compound & theory & interfacial energy per unit area (γ$_{int}$) [J/m²] \\
\hline
Cr3Si on GaN(000-1) & ML-r²SCAN & 2.47 \\
MoN contact to InGaAs$_2$(001) & ML-r²SCAN & -2.17 \\